Task: estimate the ML-r²SCAN+rVV10 with HSE06 band edges result for a SiGe(110)/BaCu4S3(011) heterostructure.
Answer: hole barrier from SiGe into BaCu4S3 0.53 eV

Q: What does ML-r²SCAN+rVV10 with HSE06 band edges give for I4/mmm Sr2ZnN2(001) on R-3c CaCO3(10-14)?
A: The hole barrier from Sr2ZnN2 into CaCO3 is 4.06 eV.

Task: estimate the ML-r²SCAN+rVV10 with HSE06 band edges result for I4/mmm BaO2(001) on P63/mmc WSe2(0001).
Answer: hole barrier from BaO2 into WSe2 -0.67 eV

Task: estimate the ML-r²SCAN+rVV10 with HSE06 band edges result for a Cu2CdGeTe4(110)/AlInAs2(100) [zincblende (110)] heterostructure.
Answer: hole barrier from Cu2CdGeTe4 into AlInAs2 0.27 eV

Q: What does ML-r²SCAN+rVV10 with HSE06 band edges give for a hexagonal CdS(10-10)/BiF3(010) heterostructure?
A: The hole barrier from CdS into BiF3 is 2.66 eV.

Q: What does ML-r²SCAN+rVV10 with HSE06 band edges give for P42/mnm MgF2(100) on R-3 NiTiO3(10-11)?
A: The hole barrier from MgF2 into NiTiO3 is -3.54 eV.

Q: What does ML-r²SCAN+rVV10 with HSE06 band edges give for a Bi2GeTe4(0001)/Na3P(0001) heterostructure?
A: The hole barrier from Bi2GeTe4 into Na3P is -0.50 eV.

Q: What does ML-r²SCAN+rVV10 with HSE06 band edges give for Ibam Ba2ZnBi2(010) on F-43m GaN(110)?
A: The hole barrier from Ba2ZnBi2 into GaN is 2.43 eV.

Task: estimate the ML-r²SCAN+rVV10 with HSE06 band edges result for Pnma LaGaO3(001) on Pm-3m CsPbCl3(100).
Answer: hole barrier from LaGaO3 into CsPbCl3 -2.09 eV

Task: estimate the ML-r²SCAN+rVV10 with HSE06 band edges result for a MgF2(110)/Ca2Si(011) heterostructure, coincidence cell 2.
Answer: hole barrier from MgF2 into Ca2Si -7.25 eV

Q: What does ML-r²SCAN+rVV10 with HSE06 band edges give for a PrSF(001)/Zn2PN3(100) heterostructure (remark: 4f levels left out)?
A: The hole barrier from PrSF into Zn2PN3 is -0.51 eV.

Q: What does ML-r²SCAN+rVV10 with HSE06 band edges give for a HfSe3(001)/DyCl3(010) heterostructure (remark: 4f levels left out)?
A: The hole barrier from HfSe3 into DyCl3 is 2.78 eV.

Q: What does ML-r²SCAN+rVV10 with HSE06 band edges give for a SrS(100)/Rb2HgO2(001) heterostructure, coincidence cell 2?
A: The hole barrier from SrS into Rb2HgO2 is 1.12 eV.

Q: What does ML-r²SCAN+rVV10 with HSE06 band edges give for Fm-3m SrO(100) on F-43m GaAs(110)?
A: The hole barrier from SrO into GaAs is -1.39 eV.

Q: What does ML-r²SCAN+rVV10 with HSE06 band edges give for Fm-3m LiCl(100) on F-43m InP(111)A, fit 2?
A: The hole barrier from LiCl into InP is -3.29 eV.

Q: What does ML-r²SCAN+rVV10 with HSE06 band edges give for an InF3(10-14)/CdZnTe2(100) [zincblende (110)] heterostructure, coincidence cell 2?
A: The hole barrier from InF3 into CdZnTe2 is -5.15 eV.

Q: What does ML-r²SCAN+rVV10 with HSE06 band edges give for a NiWO4(120)/BaSnO3(110) heterostructure?
A: The hole barrier from NiWO4 into BaSnO3 is 0.40 eV.

Task: estimate the ML-r²SCAN+rVV10 with HSE06 band edges result for a CeO2(111)/KCuO2(010) heterostructure.
Answer: hole barrier from CeO2 into KCuO2 -1.59 eV

Task: estimate the ML-r²SCAN+rVV10 with HSE06 band edges result for F-43m AlAs(111)A on I4/mmm La2O2Te(101).
Answer: hole barrier from AlAs into La2O2Te 0.61 eV

Q: What does ML-r²SCAN+rVV10 with HSE06 band edges give for Imma Zn2SnO4(100) [spinel (110)] on P4/mmm Ca3BN3(110)?
A: The hole barrier from Zn2SnO4 into Ca3BN3 is -2.51 eV.

Task: estimate the ML-r²SCAN+rVV10 with HSE06 band edges result for a BAs(110)/ilmenite-type CaSnO3(10-14) heterostructure.
Answer: hole barrier from BAs into CaSnO3 3.70 eV

Q: What does ML-r²SCAN+rVV10 with HSE06 band edges give for a XeF4(10-2)/RbI(110) heterostructure?
A: The hole barrier from XeF4 into RbI is -2.65 eV.

Q: What does ML-r²SCAN+rVV10 with HSE06 band edges give for I-42d CuInSe2(101) on Fm-3m ZrO2(110)?
A: The hole barrier from CuInSe2 into ZrO2 is 2.63 eV.

Task: estimate the ML-r²SCAN+rVV10 with HSE06 band edges result for R-3m RbSmSe2(0001) on F-43m ZnSe(111)A (remark: 4f levels left out).
Answer: hole barrier from RbSmSe2 into ZnSe 2.29 eV